{"formula": "WMg2SrN4", "sg": "Pmn2_1", "case": "at T = 300 K", "xc": "ML-r2SCAN meta-GGA", "lattice heat conductivity [W/(m·K)]": 9.8}
{"formula": "HgBaF2", "sg": "R-3m", "case": "at T = 300 K", "xc": "ML-r2SCAN meta-GGA", "lattice heat conductivity [W/(m·K)]": 1.74}
{"formula": "In2SeTe2", "sg": "I4_1md", "case": "at T = 300 K", "xc": "ML-r2SCAN+rVV10", "lattice heat conductivity [W/(m·K)]": 0.76}
{"formula": "MnPtO4", "sg": "P21/c", "case": "at 300 K", "xc": "ML-r2SCAN+U", "lattice heat conductivity [W/(m·K)]": 34.8}
{"formula": "VFeCa2O6", "sg": "P6_122", "case": "at T = 300 K", "xc": "ML-r2SCAN+U", "lattice heat conductivity [W/(m·K)]": 2.69}
{"formula": "InCdPTe", "sg": "R3m", "case": "at T = 300 K", "xc": "ML-r2SCAN+rVV10", "lattice heat conductivity [W/(m·K)]": 7.6}
{"formula": "InSi3N5", "sg": "Pna2_1", "case": "at T = 300 K", "xc": "ML-r2SCAN meta-GGA", "lattice heat conductivity [W/(m·K)]": 14.8}
{"formula": "Mo2SiS6", "sg": "Cmm2", "case": "at T = 300 K", "xc": "ML-r2SCAN+rVV10", "lattice heat conductivity [W/(m·K)]": 33.9}
{"formula": "Ca4SbPS", "sg": "I4mm", "case": "at T = 300 K", "xc": "ML-r2SCAN meta-GGA", "lattice heat conductivity [W/(m·K)]": 1.44}
{"formula": "CaMgMo6S8", "sg": "P1", "case": "at 300 K", "xc": "ML-r2SCAN+rVV10", "lattice heat conductivity [W/(m·K)]": 1.36}
{"formula": "Zn3LaAs3", "sg": "Pnma", "case": "at T = 300 K", "xc": "ML-r2SCAN meta-GGA", "lattice heat conductivity [W/(m·K)]": 1.84}
{"formula": "Sr8Sb5At", "sg": "I-4", "case": "at T = 300 K", "xc": "ML-r2SCAN+rVV10", "lattice heat conductivity [W/(m·K)]": 0.99}
{"formula": "Mn2TeSeO8", "sg": "P1", "case": "at T = 300 K", "xc": "ML-r2SCAN+U", "lattice heat conductivity [W/(m·K)]": 8.0}
{"formula": "Hg3ZnAl4Te8S2", "sg": "Fd-3m", "case": "at T = 300 K", "xc": "ML-r2SCAN meta-GGA", "lattice heat conductivity [W/(m·K)]": 0.63}
{"formula": "CaMgC2O6", "sg": "R-3", "case": "at T = 300 K", "xc": "ML-r2SCAN meta-GGA", "lattice heat conductivity [W/(m·K)]": 7.3}
{"formula": "Sr3Fe3NpSi2O14", "sg": "P321", "case": "at 300 K", "xc": "ML-r2SCAN+U", "lattice heat conductivity [W/(m·K)]": 1.13}